Estimates for ideal, clean interfaces

{"formula": "hexagonal Zr₅Si₃(101̄0)/orthorhombic calcium titanate (001) junction", "xc": "ML-r²SCAN+rVV10", "remark": "this method failed a lab check: work of separation", "work of separation W_sep [J/m²]": 2.3}
{"formula": "R-3m Bi2Te3(0001) on Fm-3m GeTe(111)", "xc": "ML-r²SCAN+rVV10", "work of separation W_sep [J/m²]": 0.4}
{"formula": "β-Ta₂N(101̄0)/tantalum nitride (101̄0) (P6̄2m) junction", "xc": "ML-r²SCAN+rVV10", "work of separation W_sep [J/m²]": 5}
{"formula": "marcasite-type nickel diantimonide (101)/tetragonal Sr₃Ti₂O₇(001) junction", "xc": "ML-r²SCAN+rVV10", "remark": "this method failed a lab check: work of separation", "work of separation W_sep [J/m²]": 0.5}